Surrogate-model predictions

crystal	method	remark	result
KCuO<sub>2</sub>(110) [Cmcm] on a ZnSe(110) [F-43m] substrate	estimated r2SCAN+rVV10	-	work of separation per unit area 0.45 J/m^2
Ni<sub>3</sub>S<sub>2</sub>(10-11) [R32] on a BaSnO<sub>3</sub>(110) [Pm-3m] substrate	estimated r2SCAN+rVV10	this method failed a lab check: work of separation	work of separation per unit area 1.3 J/m^2
C2/m Ti8Se3(001) on Pnnm PtGe2(010)	estimated r2SCAN+rVV10	-	work of separation per unit area 2.46 J/m^2
Cu(111) [Fm-3m] on a La<sub>2</sub>GeI<sub>2</sub>(0001) [R-3m] substrate	estimated r2SCAN+rVV10	this method failed a lab check: work of separation	work of separation per unit area 0.51 J/m^2
Zr<sub>3</sub>Al<sub>3</sub>C<sub>5</sub>(0001) [P6<sub>3</sub>/mmc] on a La(0001) [P6<sub>3</sub>/mmc] substrate	estimated r2SCAN+rVV10	-	work of separation per unit area 2.2 J/m^2
Im-3m Li(100) on Pm-3m YPd3(110)	estimated r2SCAN+rVV10	-	work of separation per unit area 2.62 J/m^2
Bi(01-12) [R-3m] on an IrSb<sub>3</sub>(110) [Im-3] substrate	estimated r2SCAN+rVV10	this method failed a lab check: work of separation	work of separation per unit area 1.12 J/m^2
Imma BaAg2(112) on I4/mmm Pa(101)	estimated r2SCAN+rVV10	-	work of separation per unit area 2.02 J/m^2
Ag2BaSnSe4(010) (I222)/ZnO2H2(010) (P212121) interface	estimated r2SCAN+rVV10	-	work of separation per unit area 0.75 J/m^2
Pnma IrGe(011) on Fmmm Cs2P3(111)	estimated r2SCAN+rVV10	this method failed a lab check: work of separation	work of separation per unit area 0.73 J/m^2
Pt<sub>2</sub>Ge(10-10) [P-62m] on a Cu<sub>6</sub>Sn<sub>5</sub>(001) [C2/c] substrate	estimated r2SCAN+rVV10	-	work of separation per unit area 2.62 J/m^2
Fd-3m SrPd2(100) on Pnma CoB(110)	estimated r2SCAN+rVV10	-	work of separation per unit area 2.94 J/m^2
Co<sub>2</sub>FeAl(110) [Fm-3m] on a PbBrF(001) [P4/nmm] substrate	estimated r2SCAN+rVV10	this method failed a lab check: work of separation	work of separation per unit area 0.71 J/m^2
ZrCl<sub>2</sub>(0001) [R3m] on a ZnWO<sub>4</sub>(110) [P2/c] substrate	estimated r2SCAN+rVV10	-	work of separation per unit area 0.33 J/m^2
Fm-3m LaS(100) on F-43m YNiSb(100)	estimated r2SCAN+rVV10	this method failed a lab check: work of separation	work of separation per unit area 1.34 J/m^2
YIr<sub>2</sub>(111) [Fd-3m] on a BiOF(001) [P4/nmm] substrate	estimated r2SCAN+rVV10	this method failed a lab check: work of separation	work of separation per unit area 1.57 J/m^2
PdSi(101) [Pnma] on a PdTe(10-10) [P6<sub>3</sub>/mmc] substrate	estimated r2SCAN+rVV10	-	work of separation per unit area 1.22 J/m^2
La(111)/anti-CdI2-structured Nb<sub>2</sub>C(0001) interface	estimated r2SCAN+rVV10	this method has passed no lab check, and failed one on pairs that react	interface separation energy 3 J/m^2
TiSi(210) [Pnma] on a TmIn<sub>3</sub>(110) [Pm-3m] substrate	estimated r2SCAN+rVV10	-	work of separation per unit area 1.88 J/m^2
Zn(0001) on N-ended Ta2N(−12−11) (ε-Fe2N structure)	estimated r2SCAN+rVV10	this method has passed no lab check, and failed one on pairs that react	interface separation energy 2.08 J/m^2
PdTe(10-10) [P6<sub>3</sub>/mmc] on a Ni(100) [Fm-3m] substrate	estimated r2SCAN+rVV10	-	work of separation per unit area 2.48 J/m^2
ZrB<sub>12</sub>(100) [Fm-3m] on an Ag(100) [Fm-3m] substrate	estimated r2SCAN+rVV10	-	work of separation per unit area 1.96 J/m^2
Pd<sub>13</sub>Te<sub>3</sub>(111) [Fd-3m] on a MoSi<sub>2</sub>(110) [I4/mmm] substrate	estimated r2SCAN+rVV10	-	work of separation per unit area 3.5 J/m^2
Pnna GeAsSe(001) on R-3m BaSiF6(10-10)	estimated r2SCAN+rVV10	-	work of separation per unit area 0.18 J/m^2